Estimated by a model fitted to DFT

{"formula": "I4/mmm Mn3Ga(001)/Pm-3m Cu3Au(111)", "xc": "ML-predicted r2SCAN+rVV10", "work of separation [J/m²]": 3}
{"formula": "Pnma Pt2Ge3(100)/C2/m BaBiO3(010)", "xc": "ML-predicted r2SCAN+rVV10", "remark": "this method failed a lab check: work of separation", "work of separation [J/m²]": 1.9}
{"formula": "Fm-3m Co2MnSn(100)/Pbam PbZrO3(001)", "xc": "ML-predicted r2SCAN+rVV10", "remark": "this method failed a lab check: work of separation", "work of separation [J/m²]": 2.3}
{"formula": "Fd-3m Bi2Ir2O7(100)/Fm-3m HfC(100)", "xc": "ML-predicted r2SCAN+rVV10", "work of separation [J/m²]": 1.8}